Compound, Symmetry, System, Functional, Remark, Result
a-SiO2 covered by MgPd, -, -, ML-r2SCAN, a learned potential made the glass; this method failed a lab check, effective work function 3.50 eV
IrPtBaO6, P312, (11-20) surface, an ML model of the study of adsorption in HSE06+D4 (starting from r²SCAN's structures), -, adsorption energy ΔE_F calculated with HSE06+D4 0.06 eV
Au alloyed with H (T = 450 K), -, -, ML-r2SCAN, -, Gibbs free energy of grain boundary segregation -0.15 eV
InGaP2(001)/OsO2 interface, -, -, ML-r2SCAN, -, areal energy density of the interface -1.59 J/m2
Ir3Sn2InTi2Mg2, P-4m2, -, ML-r2SCAN, -, heat of formation -0.56 eV/atom
Sn2Mg6Si, Immm, for T = 300 K, ML-r2SCAN, -, κ_lat without phonon-isotope scattering 5.4 W/(m·K)
AlNi2BiO6, C2221, -, ML-r²SCAN+U, -, average electron effective mass 0.44 m_e
cubic Rb2PbCl6(110)/cubic BaSnO3(100) heterointerface, -, -, ML-r²SCAN+rVV10 with HSE06 band edges, -, valence band offset of Rb2PbCl6 with respect to BaSnO3 -1.08 eV
a-S71Ge21Si8, -, -, ML-r²SCAN+D3, a learned potential made the glass, formation energy -0.32 eV/atom
ZnMgTe2, R3m, -, ML-TASK, -, predicted band gap 2.97 eV
In3GaP4, I-42m, (102) surface, ML-r²SCAN+rVV10, -, surface energy σ 0.86 J/m2
NbRh, P4/mmm, (112) surface, ML-r2SCAN, -, workfunction 3.90 eV
a-Al0.6B0.4O0.91N0.39/4H-SiC, -, -, ML-r²SCAN with hybrid band edges, a learned potential made the glass; this method failed a lab check, conduction band offset of Al0.6B0.4O0.91N0.39 with respect to 4H-SiC 1.52 eV
IrCe5S4, P21/m, (1 0 0) surface, ML-r2SCAN, -, workfunction 2.71 eV
amorphous In32Sn28W26Zn14 oxide, -, -, ML-r²SCAN with HSE06's shift, a learned potential made the glass; this method failed a lab check, predicted optical band gap (Tauc) 3.51 eV
a-Y0.52Si0.48O1.08N0.44, -, -, an ML model of a learned potential, -, ρ 4.16 g/cm³
single-layer SnS supported on AuIn2(111), -, -, ML-r²SCAN+rVV10 with HSE06 band edges, this method failed a lab check, Schottky barrier Φn 0.83 eV
monolayer ZrSe2 on HfTe2, -, -, ML-r²SCAN+rVV10, -, unrelaxed work of adhesion 0.24 J/m2
bcc Cs(100) on cubic RhSi(100), -, -, ML-r²SCAN+rVV10, this method failed a lab check, ideal work of separation (W_sep) 1.02 J/m2
Pr2TeS, Fm-3m, -, ML-r2SCAN, -, intrinsic resistivity at 300 K 36.7 uOhm cm
Y16Ge4Sb7Te4As, I-42m, -, ML-r²SCAN+rVV10, without LO-TO splitting, top zone-centre optical mode 218 cm-1
a-Sc0.7In0.3S1.5/GaN, -, -, ML-r²SCAN with hybrid band edges, a learned potential made the glass; this method failed a lab check, conduction band offset of Sc0.7In0.3S1.5 with respect to GaN 0.96 eV
Sb7As2Rh, Amm2, (0 1 1) surface, ML-r²SCAN+rVV10, -, workfunction 4.55 eV
cubic NbO(110) on α-CdP2(100), -, -, ML-r²SCAN+rVV10, this method failed a lab check, ideal work of separation (W_sep) 1.46 J/m2